* ZnZrSb2O8 [P212121]: ML-DFT-HSE06 D_calc 6.3 g/cm^3
* Ba2CdS3 [Pnma]: ML-DFT-r2SCAN D_calc 4.7 g/cm^3